# Neural-network predictions for materials that may not exist (not calculations)

Formula, Functional, Remark, n-SBH [eV]
IrGe/GaAs(110) interface, ML-r2SCAN with HSE06 band edges, this method failed a lab check, 0.7